Predictions of a model fitted to DFT for materials that may not exist (not first-principles results):

Calculations on monoclinic FrCs2Pd6F15 (C2/c) with ML-r2SCAN meta-GGA yield a hole mass of 5 m_e. Calculations on a film of W (110) on N-ended tungsten carbide-structured TaN (10−12) with ML-r2SCAN+rVV10 (remark: this method failed a lab check) yield a work of separation of 3.7 J/m². With ML-r2SCAN meta-GGA, we obtain for HfMgSn2 (P4/nmm) a bulk modulus of 77 GPa. Calculations on Zn3Ag3Bi3Mo4Se10S7 (P4/m) with ML-r2SCAN+rVV10 yield a mean lattice thermal conductivity with one isotope of each element at 300 K by the Boltzmann equation in r2SCAN of 1.5 W/(m K).